Estimates for ideal, clean interfaces

| formula | method | work of interfacial separation [J m⁻²] |
|---|---|---|
| R-3m B6P(10-11) on P-31m BaSb2O6(10-11) | ML-estimated r2SCAN+rVV10 | 2.6 |